Properties predicted by machine learning for materials that may not exist (not simulated directly).

[ML-r2SCAN] MoTi3N4 (space group P4/mmm, no. 123): Fermi-level density of states = 0.44 per eV per atom